| Formula | Space group | Functional | Energy distance to the next-lowest conduction band with the same spin orientation [eV] |
|---|---|---|---|
| Fe(OCN)2 | Fddd | ML-r2SCAN+rVV10 | 0.0 |
| lithium molybdenum chloride (Li3MoCl8) | I-42m | ML-r²SCAN | 0.4 |
| potassium silver chromium iodide (K2AgCrI6) | P-3m1 | ML-r2SCAN+U+rVV10 | 0.1 |
| barium yttrium molybdenum oxide (Ba2YMoO6) | C2/m | ML-r2SCAN+U | 0.1 |
| NaVSO3F4 | P21/m | ML-r2SCAN+U+rVV10 | 0.0 |
| Ba2La2Cu2Ti2O11 | P4/mmm | ML-r²SCAN | 0.0 |
| lithium barium uranium oxide (LiBaUO4) | I4mm | ML-r2SCAN+U | 0.1 |
| cesium cerium actinium sulfide (Cs4CeAc3S8) | R-3m | ML-r2SCAN+rVV10 | 0.0 |